At the ML-r²SCAN level, a neutral missing ruthenium atom in La3RuTe (Pnma) (Ru-rich chemical potentials) shows an energy of formation of 1.3 eV.
According to ML-r2SCAN+D4, a neutral missing sulfur atom in MnMo2S4 (C2/m) (S-rich chemical potentials) has an energy of formation of 3.2 eV.
At the ML-r²SCAN level, a neutral missing hafnium atom in Hf2In (P6_3/mmc) (Hf-rich chemical potentials) shows an energy of formation of 1.4 eV.
At the ML-r²SCAN level, a neutral Fe vacancy in FePtAl2 (I4/mmm) (Fe-rich) shows an energy of formation of 0.1 eV.
At the ML-r2SCAN+rVV10 level, a neutral F vacancy in C6O10N10F2 (P21/c) (F-rich) shows an energy of formation of 3.6 eV.
According to ML-r²SCAN, a neutral missing hafnium atom in HfNiAl (Pnma) (Hf-rich chemical potentials) has an energy of formation of 3.6 eV.
At the ML-r²SCAN level, a neutral Ca vacancy in CaSn4Te5 (R-3m) (Ca-rich) shows an energy of formation of 3.2 eV.
At the ML-r²SCAN level, a neutral missing magnesium atom in MgSiAsP (I2_12_12_1) (Mg-rich chemical potentials) shows an energy of formation of 4.0 eV.
According to ML-r2SCAN+U, a neutral missing oxygen atom in CaTiO3 (Pnma) (O-rich chemical potentials) has an energy of formation of 5.6 eV.
At the ML-r²SCAN level, a neutral missing sulfur atom in Na2Ga2GeS6 (Fdd2) (S-rich chemical potentials) shows an energy of formation of 1.7 eV.
According to ML-r2SCAN+rVV10, a neutral Te vacancy in Sc2ZnTe4 (R-3m) (Te-rich) has an energy of formation of 2.6 eV.
At the ML-r²SCAN level, a neutral missing phosphorus atom in PN (P-6m2) (P-rich chemical potentials) shows an energy of formation of 2.3 eV.
According to ML-r²SCAN, a neutral O vacancy in GaRuO4 (I41md) (O-rich) has an energy of formation of 2.6 eV.
At the ML-r²SCAN level, a neutral missing nitrogen atom in YTcN2 (Pnma) (N-rich chemical potentials) shows an energy of formation of 1.6 eV.
According to ML-r2SCAN+rVV10, a neutral missing niobium atom in LiNbO(SO3)2 (Cmcm) (Nb-rich chemical potentials) has an energy of formation of 12.0 eV.
According to ML-r²SCAN, a neutral Ge vacancy in Ir5Ge2 (Ibam) (Ge-rich) has an energy of formation of 2.1 eV.
According to ML-r2SCAN+rVV10, a neutral missing vanadium atom in Ba2VSe4 (P2_1/m) (V-rich chemical potentials) has an energy of formation of 3.7 eV.
At the ML-r²SCAN level, a neutral Ca vacancy in Ca3SO6 (P21/c) (Ca-rich) shows an energy of formation of 9.3 eV.
At the ML-r²SCAN level, a neutral Lu vacancy in Lu2Si2B2IrRh4 (P1) (Lu-rich) shows an energy of formation of 3.9 eV.
At the ML-r²SCAN level, a neutral missing nitrogen atom in Hf5SnN6 (C2/m) (N-rich chemical potentials) shows an energy of formation of 2.8 eV.
According to ML-r2SCAN+rVV10, a neutral missing cesium atom in Cs2Al2Te3Se (C2) (Cs-rich chemical potentials) has an energy of formation of 3.7 eV.
According to ML-r²SCAN, a neutral missing bromine atom in Sr2Bi2PBrCl6 (P2_1/m) (Br-rich chemical potentials) has an energy of formation of 2.9 eV.
According to ML-r²SCAN, a neutral missing oxygen atom in ScBO3 (C2/c) (O-rich chemical potentials) has an energy of formation of 6.5 eV.
At the ML-r2SCAN+U level, a neutral O vacancy in C4H12CaO10 (Cm) (O-rich) shows an energy of formation of 2.4 eV.
According to ML-r²SCAN, a neutral missing nitrogen atom in MgZn2N2 (P-3m1) (N-rich chemical potentials) has an energy of formation of 1.1 eV.
At the ML-r2SCAN+U level, a neutral missing sulfur atom in Yb2O2S (P-3m1) (S-rich chemical potentials) shows an energy of formation of 3.2 eV.
At the ML-r²SCAN level, a neutral Mg vacancy in SrMgPH (R-3m) (Mg-rich) shows an energy of formation of 3.6 eV.
According to ML-r²SCAN, a neutral Bi vacancy in BiY3O6 (C2) (Bi-rich) has an energy of formation of 4.6 eV.
According to ML-r²SCAN, a neutral missing phosphorus atom in Sc2RhP6 (Pbam) (P-rich chemical potentials) has an energy of formation of 0.9 eV.
According to ML-r²SCAN, a neutral missing oxygen atom in GaSc3O6 (P-1) (O-rich chemical potentials) has an energy of formation of 5.1 eV.
At the ML-r²SCAN level, a neutral Ru vacancy in La2Mg2Ru2SeO8 (Fd-3m) (Ru-rich) shows an energy of formation of 1.4 eV.
At the ML-r²SCAN level, a neutral missing niobium atom in wolframite InNbO4 (Nb-rich chemical potentials) shows an energy of formation of 15.4 eV.